Predictions of a model fitted to DFT (not simulated directly).

With ML-r2SCAN+U, we obtain for monoclinic Ga4Co2O9 in C2/m a modulus of elasticity in shear of 92 GPa.
With ML-r2SCAN+U, we obtain for monoclinic W2Ca3O7 in Cc a modulus of elasticity in shear of 67 GPa.
With ML-r2SCAN+rVV10, we obtain for LiPb(10-11) [R-3m] grown on TiN(100) [Fm-3m] (remark: this method failed a lab check) a work of separation of 1.0 J/m^2.
Calculations on orthorhombic SrRaBr4 in Amm2 with ML-HSE06 yield an optical permittivity ε_opt of 3.2.
Calculations on nitrogen in ruthenium at 750 K with ML-r2SCAN yield an intergranular segregation free energy of -1.1 eV.
With ML-r2SCAN+rVV10, we obtain for a (0001)-oriented surface of rhombohedral Sb2TeS2 in R-3m (from the bulk band edges) an ionization potential (IP) of 5.7 eV.
With ML-r2SCAN, we obtain for a neutral Li vacancy in LiHf2ZrSe6 in P1 (Li-rich) a ΔE_f of 1.5 eV.
With ML-r2SCAN+rVV10, we obtain for rhombohedral NiTaRb2S4 in R-3 (remark: without LO-TO splitting) a highest Γ-point phonon frequency of 443 1/cm.
Calculations on triclinic MnP2S8 in P-1 (temp. 300 K) with ML-r2SCAN+rVV10 yield a lattice contribution to thermal conductivity in the isotopically pure limit of 5 W/m·K.
With ML-r2SCAN+rVV10 with HSE06 band edges, we obtain for the GaSb(110) [F-43m]/Rb2TeCl6(110) [Fm-3m] interface an E_v(GaSb) - E_v(Rb2TeCl6) of 2.6 eV.
Calculations on LiSr2CuAs2 in P-6m2 with ML-r2SCAN yield a modulus of elasticity in shear of 40 GPa.
Calculations on tetragonal Be2PoTe in I-42d with ML-r2SCAN (remark: without LO-TO splitting) yield a highest Γ-point phonon frequency of 509 1/cm.
With ML-HSE06, we obtain for a (-212)-oriented surface of triclinic C15H14Br2O4 in P-1 (from the bulk band edges) an ionization potential (IP) of 6.3 eV.
With an ML model of a dielectric-dependent hybrid+SOC, we obtain for a PbSnO3/LaScO3 heterostructure grown on SrTiO3(001) (remark: this method failed a lab check) an E_v(PbSnO3) - E_v(LaScO3) of 0.5 eV.
Calculations on R-3 BaSnF6(10-10) on P63mc AlN(11-20) with ML-r2SCAN+rVV10 with HSE06 band edges yield an E_v(BaSnF6) - E_v(AlN) of -4.1 eV.
With ML-r2SCAN+rVV10 with HSE06 band edges, we obtain for the LaS(100) [Fm-3m]/InAs(110) [F-43m] interface (remark: this method failed a lab check) a Schottky barrier to the conduction band of -0.4 eV.